Estimates, from a fitted model

compound | ML-estimated formation energy [eV/atom]
europium(III) bromide (EuBr3) | -2.03
orthorhombic ClGaO (No. 59) | -1.89
HoMnSi3 | -0.54
Nb5Si24 | -0.30
As11Au3 | 0.01
La2Na2O2 | -2.01
Mg5Ir3 | -0.34
HgTa2 | 0.06
S2Tl3 | -0.32
BeCl9Cs2Nb | -1.83
Rb2NaLuCl6 | -2.44
Rb2SeBr6 | -1.03
CsIn5O8 | -1.91
cubic K2Cl0.1I0.9Br6 (No. 225) | -1.01
platinum(II) bromide (PtBr2) | -0.32
Fd-3m YCr2 | 0.09